Estimates for ideal, clean interfaces

Crystal; Theory; Work of separation [J/m²]
C2/m HgCdO2(100) on Cmcm CaSO4(001); ML-r2SCAN+rVV10; 0.47